Surrogate-model predictions

estimated DFT (r2SCAN) gives Bi diffusing interstitially in yttrium aluminium garnet (#230) (garnet, +5 charge state) a migration barrier of 2.05 eV. estimated hybrid DFT (HSE06) predicts that P at the Al position neighboring H in an interstitial position (P_Al–H_i) in θ-aluminum(III) oxide (remark: shallow levels aren't counted) has a transition level above valence band (-1/-3) of 6.29 eV.